# Approximate values from a learned model for materials that may not exist (not simulated directly)

BAs(001) with a NbS overlayer; ML-r2SCAN; interface energy 0.2 J/m²
monoclinic CdHg₂I₆ (C2/m); ML-r2SCAN+U+rVV10; hole mass 1.2 m_e
orthorhombic Dy₂O₈Sb₂Si(100) surface (Pcca); ML-r2SCAN; surface energy 0.7 J/m²
La6MnSb2 (P-62m), (10-10) surface; ML-r2SCAN+rVV10; work function 2.9 eV
6H-SiC(000-1) with a La₂Ni₃ overlayer; ML-r2SCAN; interface energy 0.9 J/m²
Al₁₈Co₆₂Ga₁₁Y₉ glass; ML-r2SCAN (remark: a learned potential made the glass); formation energy -0.1 eV/atom
tetragonal Ba₄Cu₃O₇ (P4₂/mmc); ML-r2SCAN+U; mean electron effective mass 1.3 electron masses
Al₇₁Si₂₉ glass (2.315 g/cc); ML-r2SCAN (remark: a learned potential made the glass); static dielectric constant 17